Approximate values from a learned model for possibly hypothetical materials (not first-principles results).

[ML-r²SCAN with HSE06 band edges] TaPt2/CdZnTe2(001) Schottky junction (remark: this method failed a lab check): electron barrier height = 0.8 eV
[ML-DFT-r2SCAN] ScRh/4H-SiC(000-1) Schottky junction: interface energy E_int = 1.7 J m⁻²
[ML-DFT-HSE06] In2ThIr2O7 [Cmcm]: predicted bandgap = 0.1 eV
[ML-DFT-r2SCAN] Li6(AsO4)2·H2O [C2/c]: high-frequency dielectric constant ε∞ = 2.5
[ML-DFT-r2SCAN] AuAg3Ca3(0001) surface [R-3]: surface energy σ = 0.7 J m⁻²
[ML-r²SCAN+rVV10 with HSE06 band edges] FeSi-type PdGa(100)/rhombohedral RbHoS2(11-20) interface (remark: this method failed a lab check; 4f levels left out): electron barrier height = 1.1 eV
[ML-DD-r²SCANH with spin-orbit coupling] LaAg2InSe4 [I222]: predicted bandgap = 0.9 eV
[ML-r²SCAN+rVV10] amorphous Ta11Se50S39 (remark: a learned potential made the glass): formation energy E_f = -0.2 eV per atom
[ML-r²SCAN+rVV10 with HSE06 band edges] cubic LiCl(100)/trigonal SiO2(01-11) heterojunction: valence band lineup (LiCl measured from SiO2) = 1.2 eV
[ML-r²SCAN+rVV10 with HSE06 band edges] 1T-TaSe2/monolayer BiOCl contact (remark: this method failed a lab check): electron barrier height = 0.4 eV
[ML-DFT-r2SCAN] In18Ge19Se63 glass (remark: a learned potential made the glass): εs = 13
[ML-r²SCAN+rVV10] bilayer SrTiBr6 (remark: this method failed a lab check): interlayer separation energy = 0.23 J m⁻²
[ML-DFT-r2SCAN] SrPtO3 [P63mc]: high-frequency dielectric constant ε∞ = 4.7
[ML-r²SCAN+rVV10] C8H6Cl4 [P-1]: electron effective mass m* = 3 m_e
[ML-DFT-r2SCAN] In4AlCaSi2 [F222]: room-temperature resistivity = 34 μΩ cm
[ML-r²SCAN and HSE06] Ba2CuTa2O8 [C2/m]: static dielectric constant = 18